Machine-learning estimates, not calculations

* ZrIr3(111) (Pm-3m)/SeO2(100) (P4_2/mbc) stack: estimated r2SCAN+rVV10 (remark: this method failed a lab check: work of separation) work of separation per unit area 1.8 J m⁻²
* Os(10-11) (P6_3/mmc)/Ru4Si3(001) (Pnma) stack: estimated r2SCAN+rVV10 work of separation per unit area 4.9 J m⁻²
* R-3m KNdS2(10-14) on Ibam SiSe2(010): estimated r2SCAN+rVV10 work of separation per unit area 0.3 J m⁻²
* Pt2Si3(0001) (P6_3/mmc)/Ba2ZnAs2(110) (Ibam) stack: estimated r2SCAN+rVV10 (remark: this method failed a lab check: work of separation) work of separation per unit area 1.1 J m⁻²